Machine-learning estimates, not calculations

crystal & space group & case & method & result \\
\hline
In0.5Ga0.5As, with In and Ga in alternate (001) planes (the real alloy is mostly random) & - & La atom occupying an In site paired with a H_i interstitial & ML-predicted HSE06 & binding energy for E_F pinned at the valence band's top 0.22 eV \\
monoclinic ZrO2 & P21/c & interstitial Be and As occupying one Zr site on neighbouring sites & ML-estimated HSE06 & binding energy (positive if they attract) (As_Zr(-1) + Be_i(0) → As_Zr–Be_i(-1)) 1.94 eV \\